Surrogate-model predictions

With ML-estimated r2SCAN+rVV10, we obtain for the tungsten(100) [Pm-3n]/barium telluride (100) [Fm-3m] interface (remark: this method failed a lab check: work of separation) a work of separation of 1.67 J/m².
With ML-estimated r2SCAN+rVV10, we obtain for P63/mmc Zr3Al3C5(0001) on Im-3m V(110) a work of separation of 3.43 J/m².
With ML-estimated r2SCAN+rVV10, we obtain for the FeCo(110) [Pm-3m]/Cu3Au(100) [Pm-3m] interface a work of separation of 3.62 J/m².
With ML-estimated r2SCAN+rVV10, we obtain for the erbium(0001) [P6_3/mmc]/V8N(100) [P4_2/mnm] interface a work of separation of 3.73 J/m².
With ML-estimated r2SCAN+rVV10, we obtain for I4/mmm TiGa3(112) on Fm-3m Au(111) a work of separation of 2.34 J/m².
Calculations on the copper tantalum selenide (110) [P-43m]/tin monoxide (001) [P4/nmm] interface with ML-estimated r2SCAN+rVV10 yield a work of separation of 0.55 J/m².
With ML-estimated r2SCAN+rVV10, we obtain for Pm-3m YbIn(110) on F-43m ScNiBi(100) (remark: this method failed a lab check: work of separation) a work of separation of 1.87 J/m².
Calculations on the thorium mononitride (100) [Fm-3m]/Pd7Se4(010) [P2_12_12] interface with ML-estimated r2SCAN+rVV10 yield a work of separation of 3.18 J/m².
With ML-estimated r2SCAN+rVV10, we obtain for the iron(100) [Im-3m]/PtGeSe(010) [Pca2_1] interface (remark: this method failed a lab check: work of separation) a work of separation of 1.93 J/m².
With ML-estimated r2SCAN+rVV10, we obtain for Fm-3m Mg2Ge(110) on F-43m DyNiSb(110) a work of separation of 1.84 J/m².
With ML-estimated r2SCAN+rVV10, we obtain for lanthanum(001)/rhombohedral trifluoride-structured aluminum fluoride (10−10) (remark: this method failed a lab check: a work of adhesion's change between two substrates) a work of separation of 1.35 J/m².
With ML-estimated r2SCAN+rVV10, we obtain for P6/mmm ThIr5(0001) on Fm-3m Ag(100) a work of separation of 3.09 J/m².
Calculations on the Pd7Se2(001) [P2_1/c]/neodymium aluminate (01-12) [R-3c] interface with ML-estimated r2SCAN+rVV10 (remark: this method failed a lab check: work of separation) yield a work of separation of 1.84 J/m².
With ML-estimated r2SCAN+rVV10, we obtain for R-3m RbErS2(10-14) on R-3m RbTmO2(10-14) a work of separation of 0.7 J/m².
With ML-estimated r2SCAN+rVV10, we obtain for the Rb2PtS2(001) [Immm]/GST(0001) [P-3m1] interface a work of separation of 0.34 J/m².
Calculations on the silver(111) [Fm-3m]/TbHg(111) [Pm-3m] interface with ML-estimated r2SCAN+rVV10 yield a work of separation of 1.95 J/m².
With ML-estimated r2SCAN+rVV10, we obtain for cobalt(0001)/C-terminated tungsten carbide-structured tungsten carbide (0001) (remark: this method has passed no lab check, and failed one on pairs that react) a work of separation of 6.31 J/m².
With ML-estimated r2SCAN+rVV10, we obtain for the diplatinum silicide (101) [I4/mmm]/pentatitanium trisilicide (10-11) [P6_3/mcm] interface a work of separation of 3.66 J/m².
Calculations on I-4 Cu2ZnSnS4(001) on F-43m GaP(100) with ML-estimated r2SCAN+rVV10 yield a work of separation of 1.82 J/m².
Calculations on gallium(010)/orthorhombic perovskite-structured strontium hafnate (001) with ML-estimated r2SCAN+rVV10 (remark: this method failed a lab check: a work of adhesion's change between two substrates) yield a work of separation of 1.18 J/m².
Calculations on the PrPt2(111) [Fd-3m]/hafnium(0001) [P6_3/mmc] interface with ML-estimated r2SCAN+rVV10 yield a work of separation of 3.7 J/m².
With ML-estimated r2SCAN+rVV10, we obtain for P4/mmm MnPt(101) on Pm-3m PrHg(111) a work of separation of 2.59 J/m².
Calculations on the copper dialuminide (110) [I4/mcm]/ruthenium aluminide (111) [Pm-3m] interface with ML-estimated r2SCAN+rVV10 yield a work of separation of 5.13 J/m².
Calculations on gold(001)/orthorhombic perovskite-structured calcium stannate (001) with ML-estimated r2SCAN+rVV10 (remark: this method failed a lab check: a work of adhesion's change between two substrates) yield a work of separation of 1.05 J/m².
Calculations on the V8N(100) [P4_2/mnm]/lead titanate (210) [P4mm] interface with ML-estimated r2SCAN+rVV10 (remark: this method failed a lab check: work of separation) yield a work of separation of 3.13 J/m².
Calculations on the scandium arsenide (100) [Fm-3m]/Cu6Sn5(001) [C2/c] interface with ML-estimated r2SCAN+rVV10 yield a work of separation of 1.16 J/m².
Calculations on Pm-3m TmAu(100) on Pm-3m BaZrO3(110) with ML-estimated r2SCAN+rVV10 (remark: this method failed a lab check: work of separation) yield a work of separation of 1.87 J/m².
Calculations on the CuAu3(100) [Pm-3m]/molybdenum diphosphide (111) [Cmc2_1] interface with ML-estimated r2SCAN+rVV10 yield a work of separation of 2.35 J/m².
With ML-estimated r2SCAN+rVV10, we obtain for P63/mmc Pt2Si3(0001) on Fm-3m Rh2P(111) a work of separation of 3.57 J/m².
With ML-estimated r2SCAN+rVV10, we obtain for the iridium oxide (110) [P4_2/mnm]/tungsten disilicide (101) [I4/mmm] interface a work of separation of 2.98 J/m².
Calculations on Pm-3m LaMg(100) on P6/mmm LaGa2(10-12) with ML-estimated r2SCAN+rVV10 yield a work of separation of 2.11 J/m².
Calculations on the Sc5Ge3(10-10) [P6_3/mcm]/gadolinium scandate (001) [Pnma] interface with ML-estimated r2SCAN+rVV10 (remark: this method failed a lab check: work of separation) yield a work of separation of 2.45 J/m².